Q: What does ML-DFT (r2SCAN) give for HfMo2MnN2 (P21/m, monoclinic)?
A: The worst-axis resistivity scaling figure of merit ρ0 × λ is 65 ×10⁻¹⁶ Ω m².

Task: estimate the ML-DFT (r2SCAN) result for BaPd3Bi (Imma, orthorhombic).
Answer: worst-axis resistivity scaling figure of merit ρ0 × λ 34.0 ×10⁻¹⁶ Ω m²

Task: estimate the ML-DFT (r2SCAN) result for Mg2HfRh4As3 (P-4m2, tetragonal).
Answer: worst-axis resistivity scaling figure of merit ρ0 × λ 33.9 ×10⁻¹⁶ Ω m²

Task: estimate the ML-r²SCAN+rVV10 result for Y6Tm3SbSe2 (C2/m, monoclinic).
Answer: worst-axis resistivity scaling figure of merit ρ0 × λ 59 ×10⁻¹⁶ Ω m²

Q: What does ML-DFT (r2SCAN) give for MgCuGa3 (P21/m, monoclinic)?
A: The worst-axis resistivity scaling figure of merit ρ0 × λ is 15.2 ×10⁻¹⁶ Ω m².

Q: What does ML-DFT (r2SCAN) give for ZrCo5Al (P4/mmm, tetragonal)?
A: The worst-axis resistivity scaling figure of merit ρ0 × λ is 18.9 ×10⁻¹⁶ Ω m².

Q: What does ML-DFT (r2SCAN) give for Zr3Ti2Rh3 (P63/mcm)?
A: The worst-axis resistivity scaling figure of merit ρ0 × λ is 24.0 ×10⁻¹⁶ Ω m².

Task: estimate the ML-DFT (r2SCAN) result for PdAg3Al (C2/m, monoclinic).
Answer: worst-axis resistivity scaling figure of merit ρ0 × λ 14.3 ×10⁻¹⁶ Ω m²

Q: What does ML-DFT (r2SCAN) give for Sc32FeCu32Rh7 (I4mm, tetragonal)?
A: The worst-axis resistivity scaling figure of merit ρ0 × λ is 28.0 ×10⁻¹⁶ Ω m².

Q: What does ML-DFT (r2SCAN) give for Cd2Co2CuRhIn2 (P-4m2)?
A: The worst-axis resistivity scaling figure of merit ρ0 × λ is 23.4 ×10⁻¹⁶ Ω m².

Q: What does ML-DFT (r2SCAN) give for SrAu10In (Pmmm)?
A: The worst-axis resistivity scaling figure of merit ρ0 × λ is 21.3 ×10⁻¹⁶ Ω m².

Task: estimate the ML-DFT (r2SCAN) result for Np5TeSe (Cmcm).
Answer: worst-axis resistivity scaling figure of merit ρ0 × λ 51 ×10⁻¹⁶ Ω m²